Surrogate-model predictions

formula & method & remark & interfacial work of separation [J m-2] \\
\hline
film of orthorhombic PtSi (011) on orthorhombic TaVO$_{5}$ (100) & ML-estimated r²SCAN+rVV10 & this method failed a lab check: work of separation & 1.06 \\
film of tetragonal Ti$_{5}$Se$_{4}$ (110) on cubic Mo$_{3}$Ge (100) & ML-estimated r²SCAN+rVV10 & - & 1.97 \\
CuPd(110) on SiO2(001) (α-cristobalite structure) & ML-estimated r²SCAN+rVV10 & this method failed a lab check: a work of adhesion's change between two substrates & 1.58 \\
film of tetragonal CoSn$_{2}$ (101) on tetragonal Hf$_{2}$Ge (101) & ML-estimated r²SCAN+rVV10 & - & 3.02 \\
film of TiSi$_{2}$ (001) [Fddd] on β-Ta$_{2}$N (0001) & ML-estimated r²SCAN+rVV10 & - & 4.88 \\
film of δ-Ni$_{2}$Si (001) on orthorhombic FeAl$_{3}$Si$_{2}$ (001) & ML-estimated r²SCAN+rVV10 & - & 3.75 \\
film of trigonal Ti$_{6}$O (0001) on bcc Na (111) & ML-estimated r²SCAN+rVV10 & - & 1.35 \\
film of WC-type MoP (0001) on cubic PtSn$_{2}$ (110) & ML-estimated r²SCAN+rVV10 & - & 3.39 \\